Approximate values from a learned model for known or invented materials

Formula & Space group & Case & Functional & Remark & Result \\
\hline
LaMg11Cd & C2/m & - & ML-DFT-r2SCAN & - & energy of formation -0.1 eV/atom \\
GeO$_2$ (germania) & I$\bar{4}$2d & Te-for-O substitution (Te$_\text{O}$) & ML-r2SCAN with HSE06 band edges & further charges may be stable & transition level above valence band (+1/0) 1.9 eV \\